# Output of a DFT surrogate for real and hypothetical materials

Crystal  Symmetry  Theory  Result
cubic Na2Se(111)/rhombohedral Al4C3(0001)  -  ML-r2SCAN+rVV10 with HSE06 band edges  conduction offset (film less substrate) -0.06 eV
Ag3Cu5  Cmmm, orthorhombic  ML-r²SCAN  interband ε2 (2 eV) 2.92
Bi2Mg3Te6  R-3m, rhombohedral  ML-r2SCAN+rVV10 shifted to the HSE06 gap  onset of direct absorption at 1 per μm 1.47 eV
Sc2NiMoSi4  Amm2  ML-r²SCAN  sunlight absorbed by an opaque piece 47.0 %
Bi3NbO8  I-4, tetragonal  ML-r2SCAN+rVV10 and r2SCAN  electron polaron mass 2.19 m_e
Cs3I22Mn7V2  P-1, triclinic  ML-r2SCAN+U+rVV10 shifted to the HSE06 gap  onset of direct absorption at 1 per μm 2.12 eV
Cl5I3Rb8  R-3m, rhombohedral  ML-r2SCAN + SOC  valence spin splitting 0.00 meV
Co2Sc3Si4  C2/m, monoclinic  ML-r²SCAN  transverse sound speed 4.28 km/s
Nb4S6SiY4  C2/m, monoclinic  ML-r²SCAN  states at Fermi level 0.339 per eV per atom
CoRu3Sr8  P2/m, monoclinic  ML-r²SCAN  reflectance (450 nm) 46.5 %
AgCaIn2Li4  R-3m, rhombohedral  ML-r²SCAN  resistivity times mean free path along worst axis 18.9 ×10⁻¹⁶ Ω m²
Ca7O32S8Zn  P1, triclinic  ML-r²SCAN  volume 12.2 Å³ per atom
N4Sr2WZn  Pmn2_1, orthorhombic  ML-r²SCAN  strongest infrared line's intensity 2113 km/mol
Be2HgTe5Zn2  I-4m2, tetragonal  ML-r2SCAN + SOC  r2SCAN gap with the coupling 1.37 eV
trigonal Ta2N(10-10)/rhombohedral Mo3Te4(01-12) interface  -  ML-r2SCAN+rVV10  contact potential -0.93 eV
BaCaRh2Be4  Amm2  ML-r²SCAN  elastic constant (C44) 13.0 GPa